Surrogate-model predictions for real and hypothetical materials (not first-principles results):

Cu$_{3}$FrS$_{2}$ in P$\bar{3}$m1 by ML-r2SCAN+rVV10 => E$_{form}$ -0.58 eV per atom
zirconium ditelluride contact to single-layer zirconium trisulfide by ML-r2SCAN+rVV10 => W$_{ad}$ (unrelaxed) 0.27 J m-2
GaSbSe3 in Pnma, (101) surface, from the bulk band edges by ML-hybrid DFT (HSE06) => valence band maximum below the vacuum level 5.63 eV
amorphous Ge–Se (35 at.% Ge and 65 at.% Se) by ML-hybrid DFT (HSE06) (remark: a learned potential made the glass) => predicted E$_{g}$ excluding tail states 2.14 eV
PoTe (10$\bar{1}$0) in P3$_{2}$21 by ML-r2SCAN+rVV10 => valence band maximum below the vacuum level 4.83 eV
Fe(110) on LiF(110) (rock salt structure) by ML-r2SCAN+rVV10 (remark: this method failed a lab check) => ideal work of separation 0.72 J m-2
Ga$_{3}$Se$_{2}$O$_{2}$ in P312 by ML-r2SCAN+rVV10 => predicted band gap E$_{g}$ 1.11 eV
zirconium ditelluride contact to single-layer bismuth oxybromide by ML-r2SCAN+rVV10 => W$_{ad}$ (unrelaxed) 0.21 J m-2
Pd$_{8}$SnNi$_{2}$Al$_{4}$ (100) in P4/nmm by ML-DFT (r2SCAN) => surface formation energy 1.59 J m-2
In$_{10}$AlMg$_{12}$Si in Immm by ML-DFT (r2SCAN) => Drude plasma frequency 6.78 eV
Co$_{9}$FeSc$_{6}$Hf$_{3}$ in I4/mmm, Co$_{i}$ diffusion, path: the easiest by ML-r2SCAN on a learned potential's paths => diffusion barrier 0.49 eV
InLaB$_{3}$ in R$\bar{3}$m by ML-r2SCAN, quasi-harmonic to first order => r²SCAN orientation-averaged coefficient of linear thermal expansion at 300 K 9.2 ppm/°C
Ti solute in Pt at 650 K by ML-DFT (r2SCAN) => grain boundary segregation free energy 0.02 eV
Be$_{3}$Rh$_{4}$Nb in P4/mmm by ML-DFT (r2SCAN) => modulus of rigidity 106 GPa
zinc aluminate (001) with a vanadium(110) overlayer by ML-r2SCAN+rVV10 (remark: this method failed a lab check) => ideal work of separation 1.74 J m-2
Zn3In8CuSi4W in C222 by ML-DFT (r2SCAN) => E$_{form}$ 0.12 eV per atom
Te$_{2}$SeO$_{7}$ in Pmn2$_{1}$ by ML-r2SCAN+D4 => total (electronic + ionic) dielectric constant 14.6
Al$_{2}$LiNaTe$_{4}$ in I$\bar{4}$ by ML-DFT (r2SCAN) => modulus of rigidity 9.7 GPa
RbNpH2Cl8 in P-1 by ML-r2SCAN+rVV10 => electron effective mass 19.3 m_0
InP$_{0.3125}$As$_{0.6875}$/Al$_{0.9375}$In$_{0.0625}$As heterojunction, (001) orientation, at the in-plane lattice constant of InP by ML-HSE06 with spin–orbit coupling (remark: this method failed a lab check) => valence band offset (InAs$_{0.6875}$P$_{0.3125}$ relative to In$_{0.0625}$Al$_{0.9375}$As) 0.33 eV
SrGe$_{2}$O$_{5}$ in P$\bar{1}$ by ML-hybrid DFT (HSE06) => clamped-ion dielectric permittivity ε(∞) 3.42
F-43m ZnSe(110) on Fd-3m C(100) by ML-r2SCAN+rVV10 (remark: this method failed a lab check) => ideal work of separation 1.78 J m-2
gallium(010) contact to single-layer tin selenide by ML-r2SCAN+rVV10 => W$_{ad}$ (unrelaxed) 1.05 J m-2
C$_{16}$H$_{15}$TiO in R$\bar{3}$ by ML-r2SCAN+rVV10 => predicted band gap E$_{g}$ 1.36 eV